Surrogate-model predictions

{"compound": "α-quartz GeO2", "space_group": "P3121", "system": "Hf on Ge's site next to interstitial Cr", "method": "ML-estimated HSE", "remark": "shallow levels aren't counted", "(0/-) defect level above the top of the valence band [eV]": 5.4}
{"compound": "monoclinic ordered Hf0.5Zr0.5O2", "space_group": "No. 7", "system": "Ga–H defect pair (Ga(Hf)–H(i)), alloy with ordered site occupancy", "method": "ML-estimated HSE", "remark": "shallow levels aren't counted", "(0/2-) defect level above the top of the valence band [eV]": 4.23}
{"compound": "monoclinic zirconium dioxide", "system": "Mg–W defect pair (Mg(Zr)–W(Zr))", "method": "ML-estimated HSE", "remark": "shallow levels aren't counted", "(-/2-) defect level above the top of the valence band [eV]": 3.98}
{"compound": "wurtzite zinc(II) oxide", "system": "Ge–In defect pair (Ge(Zn)–In(Zn))", "method": "surrogate HSE", "remark": "shallow levels aren't counted", "(2+/+) defect level above the top of the valence band [eV]": 1.98}
{"compound": "zincblende Si0.5Ge0.5", "system": "Cu–Ge defect pair (Cu(i)–Ge(i)), alloy with ordered site occupancy", "method": "ML-estimated HSE", "remark": "shallow levels aren't counted", "(+/-) defect level above the top of the valence band [eV]": 0.89}
{"compound": "cubic boron arsenide", "space_group": "No. 216", "system": "F–vacancy defect pair (F(As)–V(B))", "method": "estimated HSE", "remark": "shallow levels aren't counted", "(0/-) defect level above the top of the valence band [eV]": 0.7}
{"compound": "θ-aluminum oxide", "space_group": "No. 12", "system": "C–Hf defect pair (C(Al)–Hf(Al))", "method": "ML-HSE", "remark": "shallow levels aren't counted", "(-/2-) defect level above the top of the valence band [eV]": 5.5}
{"compound": "cubic diamond (carbon)", "system": "I–Mg defect pair (I(C)–Mg(C))", "method": "ML-HSE", "remark": "shallow levels aren't counted", "(2+/+) defect level above the top of the valence band [eV]": 1.5}
{"compound": "ZB gallium(III) arsenide", "system": "Na–F defect pair (Na(Ga)–F(i))", "method": "ML-estimated HSE", "remark": "shallow levels aren't counted", "(-/2-) defect level above the top of the valence band [eV]": 0.78}
{"compound": "rhombohedral LaAlO3", "space_group": "R-3c", "system": "Li on La's site next to interstitial Mn", "method": "ML-HSE", "remark": "shallow levels aren't counted", "(2+/+) defect level above the top of the valence band [eV]": 1.57}
{"compound": "diamond cubic silicon", "system": "P–Mn defect pair (P(Si)–Mn(i))", "method": "surrogate HSE", "remark": "shallow levels aren't counted", "(+/0) defect level above the top of the valence band [eV]": 0.87}
{"compound": "h-boron nitride", "system": "B–Ca defect pair (B(N)–Ca(B))", "method": "ML-predicted HSE", "remark": "shallow levels aren't counted", "(+/0) defect level above the top of the valence band [eV]": 2.15}
{"compound": "4H-silicon carbide", "system": "Bi–Cr defect pair (Bi(C)–Cr(Si))", "method": "ML-estimated HSE", "remark": "shallow levels aren't counted", "(3+/2+) defect level above the top of the valence band [eV]": 0.11}
{"compound": "A-lanthana", "system": "Ga–H defect pair (Ga(La)–H(i))", "method": "ML-estimated HSE", "remark": "shallow levels aren't counted", "(+/-) defect level above the top of the valence band [eV]": 3.38}
{"compound": "monoclinic IGZO", "space_group": "No. 10", "system": "La–Mn defect pair (La(Ga)–Mn(Zn)), alloy with ordered site occupancy", "method": "surrogate HSE", "remark": "shallow levels aren't counted", "(+/0) defect level above the top of the valence band [eV]": 1.35}
{"compound": "MgO", "space_group": "Fm-3m", "system": "In on Mg's site next to Re on Mg's site", "method": "ML-predicted HSE", "remark": "shallow levels aren't counted", "(3+/2+) defect level above the top of the valence band [eV]": 3.06}
{"compound": "alpha-quartz SiO2", "space_group": "P3221", "system": "vacancy of Si next to interstitial F", "method": "ML-HSE", "remark": "shallow levels aren't counted", "(3-/5-) defect level above the top of the valence band [eV]": 6.27}
{"compound": "wurtzite gallium(III) nitride", "system": "F–Li defect pair (F(N)–Li(i))", "method": "estimated HSE", "remark": "shallow levels aren't counted", "(3+/+) defect level above the top of the valence band [eV]": 1.96}
{"compound": "2H-tungsten disulphide", "system": "C–Co defect pair (C(i)–Co(i))", "method": "ML-HSE", "remark": "shallow levels aren't counted", "(0/-) defect level above the top of the valence band [eV]": 0.86}
{"compound": "cubic indium(III) oxide", "system": "As–Co defect pair (As(O)–Co(i))", "method": "estimated HSE", "remark": "shallow levels aren't counted", "(+/0) defect level above the top of the valence band [eV]": 2.31}
{"compound": "tetragonal hafnium orthosilicate", "space_group": "No. 141", "system": "Na–Ti defect pair (Na(Si)–Ti(Si))", "method": "ML-estimated HSE", "remark": "shallow levels aren't counted", "(-/3-) defect level above the top of the valence band [eV]": 2.58}
{"compound": "baddeleyite-type hafnia", "system": "N–N defect pair (N(O)–N(i))", "method": "estimated HSE", "remark": "shallow levels aren't counted", "(0/2-) defect level above the top of the valence band [eV]": 3.35}
{"compound": "bixbyite scandia", "system": "vacancy–Li defect pair (V(Sc)–Li(i))", "method": "estimated HSE", "remark": "shallow levels aren't counted", "(2+/+) defect level above the top of the valence band [eV]": 0.59}
{"compound": "β-silicon nitride", "system": "Al–Fe defect pair (Al(Si)–Fe(Si))", "method": "estimated HSE", "remark": "shallow levels aren't counted", "(0/-) defect level above the top of the valence band [eV]": 0.95}